ML-r2SCAN+rVV10 predicts that the zinc-blende ZnTe(110)/cubic Na$_2$Se(111) interface, coincidence cell 3 has a minimum interfacial distance of 2.85 angstrom.
ML-r2SCAN+rVV10 predicts that the A15 Cr$_3$Si(100)/rhombohedral AgInO$_2$(01$\bar{1}$2) interface has a minimum interfacial distance of 1.80 angstrom.
ML-r2SCAN+rVV10 predicts that F-43m ZnS(110) on I4/m XeIF7(110), fit 2 has a minimum interfacial distance of 2.00 angstrom.
ML-r2SCAN+rVV10 predicts that the orthorhombic PbZrO$_3$(100)/cubic ZrB$_{12}$(100) interface has a minimum interfacial distance of 1.45 angstrom.
ML-r2SCAN+rVV10 predicts that I222 Ag2BaSnSe4(100) with an Ibam Ba2ZnAs2(010) overlayer has a minimum interfacial distance of 2.82 angstrom.
ML-r2SCAN+rVV10 predicts that the trigonal CdAs$_2$O$_6$(10$\bar{1}$0)/rhombohedral BaSiF$_6$(11$\bar{2}$0) interface has a minimum interfacial distance of 2.13 angstrom.
ML-r2SCAN+rVV10 gives the cubic HfN(100)/CsCl-type LiTl(100) interface, coincidence cell 4 a minimum interfacial distance of 2.26 angstrom.
ML-r2SCAN+rVV10 predicts that the A15 Nb$_3$Au(100)/monoclinic HfSe$_3$(001) interface has a minimum interfacial distance of 2.60 angstrom.
ML-r2SCAN+rVV10 gives the rhombohedral PdCoO$_2$(01$\bar{1}$2)/rhombohedral PdCoO$_2$(0001) interface a minimum interfacial distance of 2.07 angstrom.
ML-r2SCAN+rVV10 predicts that the orthorhombic HfTe$_5$(010)/γ′-Cu$_3$Al(001) interface has a minimum interfacial distance of 2.53 angstrom.
ML-r2SCAN+rVV10 gives the B2 TiRe(110)/AcMg$_2$(111) (Fd$\bar{3}$m) interface a minimum interfacial distance of 2.76 angstrom.
ML-r2SCAN+rVV10 gives Pnma GeS(001) on F-43m SiC(110) a minimum interfacial distance of 1.94 angstrom.
ML-r2SCAN+rVV10 gives I222 Ag2BaSnSe4(010) with a Fm-3m LiCl(100) overlayer a minimum interfacial distance of 2.80 angstrom.
ML-r2SCAN+rVV10 gives the cubic ScN(100)/cubic CoAl$_2$O$_4$(110) interface a minimum interfacial distance of 1.94 angstrom.
ML-r2SCAN+rVV10 predicts that the orthorhombic ScGe$_2$(010)/cubic PbS(100) interface has a minimum interfacial distance of 2.55 angstrom.
ML-r2SCAN+rVV10 gives the monoclinic ZrSe$_3$(001)/tetragonal BaS$_3$(100) interface a minimum interfacial distance of 3.26 angstrom.